Estimated by a model fitted to DFT

With ML-predicted r2SCAN+rVV10, we obtain for Pbcn W2C(010) on I4/mmm Sr2TiO4(110) (remark: this method failed a lab check: work of separation) a work of separation of 2.16 J/m².
With ML-predicted r2SCAN+rVV10, we obtain for the AlSb (110)/AgInS₂ (101) interface a work of separation of 0.85 J/m².
Calculations on Fm-3m ZrN(100) on Cmcm CrB(010) with ML-predicted r2SCAN+rVV10 yield a work of separation of 2.93 J/m².
With ML-predicted r2SCAN+rVV10, we obtain for Sc(0001) on SiC(11−20) (4H structure) (remark: this method failed its lab check) a work of separation of 4.16 J/m².
With ML-predicted r2SCAN+rVV10, we obtain for the Hf₅Ge₃ (101̄0)/Pb (100) interface a work of separation of 2.19 J/m².
Calculations on the CaTi₂O₄ (001)/ZrC (100) interface with ML-predicted r2SCAN+rVV10 yield a work of separation of 1.26 J/m².
With ML-predicted r2SCAN+rVV10, we obtain for the NiTiO₃ (0001)/SrCuAs (0001) interface a work of separation of 2.09 J/m².
With ML-predicted r2SCAN+rVV10, we obtain for P-3m1 NiTe2(0001) on I4/mcm TlInSe2(110) (remark: this method failed a lab check: work of separation) a work of separation of 0.36 J/m².
Calculations on the SrTl (100)/LiTl (110) interface with ML-predicted r2SCAN+rVV10 yield a work of separation of 1.17 J/m².
Calculations on the ThN (100)/Ir₄Si₅ (001) interface with ML-predicted r2SCAN+rVV10 yield a work of separation of 2.66 J/m².
Calculations on the As₂Se₃ (010)/LuNiSb (110) interface with ML-predicted r2SCAN+rVV10 yield a work of separation of 1.27 J/m².
Calculations on the TiSe (101̄0)/Ca (111) interface with ML-predicted r2SCAN+rVV10 yield a work of separation of 1.37 J/m².
Calculations on K(110) on TiSi2(010) (C54 structure) with ML-predicted r2SCAN+rVV10 (remark: this method has passed no lab check, and failed one on pairs that react) yield a work of separation of 1.14 J/m².
With ML-predicted r2SCAN+rVV10, we obtain for P63/mmc C(0001) on Fm-3m Li2Se(111) (remark: this method failed a lab check: work of separation) a work of separation of 0.28 J/m².
Calculations on the Rh (111)/IrSi (010) interface with ML-predicted r2SCAN+rVV10 yield a work of separation of 4.37 J/m².
Calculations on the Zr₃AlN (001)/Ti₃Ge (101) interface with ML-predicted r2SCAN+rVV10 yield a work of separation of 3.58 J/m².
Calculations on the SnO₂ (110)/AlN (101̄0) interface with ML-predicted r2SCAN+rVV10 yield a work of separation of 1.82 J/m².
With ML-predicted r2SCAN+rVV10, we obtain for the Al (111)/RbLuO₂ (0001) interface (remark: this method failed a lab check: work of separation) a work of separation of 0.38 J/m².
Calculations on the Ca (110)/LaGaO₃ (100) interface with ML-predicted r2SCAN+rVV10 (remark: this method failed a lab check: work of separation) yield a work of separation of 1.78 J/m².
Calculations on the Al (001)/zircon-structured ScPO₄ (100) interface with ML-predicted r2SCAN+rVV10 (remark: this method failed a lab check: a work of adhesion's change between two substrates) yield a work of separation of 0.58 J/m².
With ML-predicted r2SCAN+rVV10, we obtain for the Nb₄N₅ (100)/HoHg (100) interface a work of separation of 3.52 J/m².
With ML-predicted r2SCAN+rVV10, we obtain for the ZrAl₃ (001)/Ti₈C₅ (011̄2) interface a work of separation of 2.65 J/m².
With ML-predicted r2SCAN+rVV10, we obtain for the Ca (001)/TiSi₂ (010) (C49 type) interface (remark: this method has passed no lab check, and failed one on pairs that react) a work of separation of 2.08 J/m².
With ML-predicted r2SCAN+rVV10, we obtain for the MgPd (110)/Zn₂PN₃ (100) interface (remark: this method failed a lab check: work of separation) a work of separation of 1.49 J/m².